crystal & symmetry & system & method & remark & result \\
\hline
TlInPo$_{2}$ & I4/mcm, No. 140 & - & ML-r²SCAN+rVV10 & - & effective mass (holes) 0.34 m_e \\
tetragonal NbAs(101)/trirutile MgSb$_{2}$O$_{6}$(100) interface & - & - & ML-r²SCAN+rVV10 with HSE06 band edges & this method failed a lab check & Φ$_{Bn}$ -0.22 eV \\
Cu host with Re solute at T = 700 K & - & - & ML-r²SCAN & - & free energy of solute segregation to grain boundaries -0.26 eV \\
amorphous Co54Nb46 oxide & - & - & ML-r²SCAN+rVV10 & a learned potential made the glass & mass density (ρ) 4.87 g/cm3 \\
Zn$_{2}$Fe$_{2}$O$_{7}$ & Fd$\bar{3}$m, No. 227 & (111) surface plane & ML-RPBE & - & hydrogen adsorption energy calculated with the RPBE functional -1.88 eV \\
Ba$_{3}$Sr$_{3}$Cu$_{3}$Ir$_{3}$Pt$_{4}$ & R32, No. 155 & - & ML-r²SCAN+rVV10 & - & bulk modulus 76 GPa \\
Al(001)/BaO(110) (rock salt type) & - & - & ML-r²SCAN+rVV10 & this method failed a lab check & work of separation 1.51 J/m² \\
Ca$_{2}$N/ML ZrSe$_{3}$ contact & - & - & ML-r²SCAN+rVV10 & - & unrelaxed interfacial cleavage energy 2.64 J/m² \\
interface of BaSnO$_{3}$ with LaScO$_{3}$ (substrate: LaInO$_{3}$(001)) & - & - & an ML model of a dielectric-dependent hybrid+SOC & this method failed a lab check & CBM of LaScO$_{3}$ relative to BaSnO$_{3}$ 3.50 eV \\
SiO$_{2}$ with a LaTl metal gate & - & - & ML-r²SCAN & a learned potential made the glass; this method failed a lab check & EWF 3.22 eV \\
a-Si$_{25.2}$Y$_{11.8}$O$_{52.9}$N$_{10.1}$ & - & - & ML-r²SCAN & a learned potential made the glass & estimated E$_{g}$ including tail states 3.90 eV \\
CePt$_{2}$Mg$_{2}$ & P4/nmm, No. 129 & neutral Pt vacancy (V$_{Pt}$), μ_Pt at the Pt-rich limit & ML-r²SCAN & - & energy of formation 2.12 eV \\
LuBiO3 & Aem2 & - & ML-r²SCANh & without LO-TO splitting & highest optical phonon frequency at Γ 640 1/cm \\
interface of GaAs$_{0.5625}$Sb$_{0.4375}$ with In$_{0.5}$Al$_{0.5}$As$_{0.3125}$P$_{0.6875}$ (substrate: GaAs(001)) & - & - & ML-HSE06+SOC & this method failed a lab check & VBM of GaAs$_{0.5625}$Sb$_{0.4375}$ relative to In$_{0.5}$Al$_{0.5}$As$_{0.3125}$P$_{0.6875}$ 1.11 eV \\
Au$_{2}$S & P4/nmm, No. 129 & - & ML-r²SCAN+rVV10 & - & shear modulus 11.9 GPa \\
Li$_{8}$Ni$_{4}$SbO$_{8}$F$_{3}$ & P6$_{2}$22, No. 180 & - & ML-HSE & - & ΔE$_{f}$ -1.95 eV atom⁻¹ \\
Fm-3m Al(100) on P-4m2 InGaP2(001) [zincblende (100)] & - & - & ML-r²SCAN+rVV10 & this method failed a lab check & work of separation 1.36 J/m² \\
MgCrB14 & Imma & neutral Cr vacancy, Cr-rich & ML-r²SCAN & - & energy of formation 2.91 eV \\
tetragonal BaO$_{2}$(001) on a γ-Li$_{3}$PO$_{4}$(101) substrate & - & - & ML-r²SCAN+rVV10 & this method failed a lab check & work of separation 0.59 J/m² \\
SrCu2P2 & I4/mmm & (103) surface & ML-r²SCAN & - & E$_{surf}$ 0.54 J/m² \\
Co5NiAl6 & Cmmm & - & ML-r²SCAN & without LO-TO splitting & highest optical phonon frequency at Γ 414 1/cm \\
a-Si$_{21.3}$Ta$_{12.2}$Al$_{1.4}$O$_{44.9}$N$_{20.2}$ & - & - & ML-r²SCAN & a learned potential made the glass & estimated E$_{g}$ including tail states 2.48 eV \\
SrLa$_{2}$O$_{4}$ & Pnma, No. 62 & - & ML-r²SCAN & - & direction-averaged coefficient of linear thermal expansion (CLTE) at 300 K 13.2 ×10⁻⁶ K⁻¹ \\
amorphous Si60Ta25Al15 oxide & - & - & ML-HSE & a learned potential made the glass & estimated E$_{g}$ including tail states 4.99 eV \\
PbHf0.25Ti0.75O3/PbSnO3 on SrTiO3(001) & - & - & an ML model of a dielectric-dependent hybrid+SOC & this method failed a lab check & CBM of PbSnO$_{3}$ relative to PbHf$_{0.25}$Ti$_{0.75}$O$_{3}$ 0.26 eV \\
Hf$_{2}$Pd$_{2}$In & P4/mbm, No. 127 & (201) surface plane & ML-r²SCAN & - & E$_{surf}$ 1.61 J/m² \\
BeTe(001)–TiSb interface & - & - & ML-r²SCAN & - & specific interface energy γ$_{i}$ 0.73 J/m² \\
Pd(001)/Li$_{3}$PO$_{4}$(110) (lithiophosphate type) & - & - & ML-r²SCAN+rVV10 with HSE06 band edges & - & Φ$_{Bn}$ 5.02 eV \\
Ga$_{2}$AsSb(110)–ScRh interface & - & - & ML-r²SCAN with HSE06 band edges & this method failed a lab check & Φ$_{Bn}$ -0.05 eV \\
K$_{3}$Sn$_{3}$PdO$_{8}$ & R$\bar{3}$m, No. 166 & - & ML-r²SCAN & - & effective mass (holes) 4.5 m_e \\
AlO6ScSrTi & P21/c & - & ML-r²SCAN & - & ion-clamped dielectric constant (r²SCAN) 3.79 \\
MgAl2Te4 & R-3m & - & ML-r²SCAN and r²SCAN+rVV10 & - & total (electronic + ionic) dielectric constant 9.9 \\